Estimated by a model fitted to DFT

Crystal; Space group; System; Functional; Remark; Result
ferroelectric orthorhombic hafnium oxide; -; yttrium-sulfur pair (Y_Hf–S_O); estimated HSE06; shallow levels aren't counted; transition level above valence band (+5/+3) 1.14 eV
alpha-alumina; -; vacancy-vacancy pair (v_Al–v_Al); ML-estimated HSE06; -; binding energy (positive if they attract) (v_Al(+1) + v_Al(+2) → v_Al–v_Al(+3)) 0.38 eV
3C-SiC; F-43m; B on Si's site next to Ge on Si's site; surrogate HSE06; -; binding energy (positive if they attract) (B_Si(-1) + Ge_Si(0) → B_Si–Ge_Si(-1)) 0 eV
aluminum nitride (AlN); -; lanthanum-iron pair (La_Al–Fe_Al); ML-estimated HSE06; -; binding energy (positive if they attract) (Fermi level at mid-gap) 0.2 eV